- C10H10Cl4I2N2O2U (space group P-1): ML-r2SCAN+rVV10 energy of formation -0.51 eV/atom
- scheelite HfGeO4(001) on trigonal La2O3(0001): ML-r2SCAN+rVV10 with HSE06 band edges valence offset (film less substrate) -1.30 eV
- amorphous Fe34As48Te9Se9: ML-r2SCAN meta-GGA (remark: a learned potential made the glass) static dielectric constant 18.9
- GaAs0.0625P0.75Sb0.1875/AlInAs (Al content 62.5%) heterostructure grown on GaAs(001): ML-HSE06 + spin-orbit coupling (remark: this method failed a lab check) electron barrier from the first layer into the second 0.00 eV
- LiGe (space group P2/m): ML-PBEsol + spin-orbit coupling phonon-limited resistivity at 300 K 25.3 μΩ cm
- Hf6ZnIn6Bi4 (space group Pm): ML-r2SCAN meta-GGA bulk modulus 83 GPa
- AgTmTe2 (space group I-42d), interstitial Ag: ML-HSE06 hybrid DFT (remark: further charges may be stable; 4f levels left out) transition level above valence band (+1/0) 1.87 eV
- Ta2CN (space group I41/amd), (0 0 1) surface: ML-r2SCAN meta-GGA work function 3.24 eV